Estimated by a model fitted to DFT

We ran ML-predicted r2SCAN+rVV10 on MgGeAs2(110) [I-42d] covered by WSi2(001) [I4/mmm] (remark: this method failed a lab check: work of separation) and found that its work of separation (WoS) is 1.52 J/m².
When Co2Si(001) [Pnma] covered by WSi2(001) [I4/mmm] is calculated with ML-predicted r2SCAN+rVV10, the work of separation (WoS) is 4.13 J/m².
We ran ML-predicted r2SCAN+rVV10 on Rh(100) [Fm-3m] covered by BaNb4O6(100) [P4/mmm] and found that its work of separation (WoS) is 4.09 J/m².
We ran ML-predicted r2SCAN+rVV10 on Ba3V2O8(0001) [R-3m] covered by Al(100) [Fm-3m] (remark: this method failed a lab check: work of separation) and found that its work of separation (WoS) is 0.31 J/m².
We ran ML-predicted r2SCAN+rVV10 on Mo2B(101) [I4/mcm] covered by TiAl3(112) [I4/mmm] and found that its work of separation (WoS) is 3.9 J/m².
We ran ML-predicted r2SCAN+rVV10 on I4/mcm Nb5Si3(101) on Pbcn Rh2O3(100) (remark: this method failed a lab check: work of separation) and found that its work of separation (WoS) is 3.93 J/m².
We ran ML-predicted r2SCAN+rVV10 on ZrTe5(010) [Cmcm] covered by Bi(0001) [R-3m] and found that its work of separation (WoS) is 0.31 J/m².
When Zr3AlN(021) [Cmcm] covered by Tb(10-11) [P6_3/mmc] is calculated with ML-predicted r2SCAN+rVV10, the work of separation (WoS) is 2.94 J/m².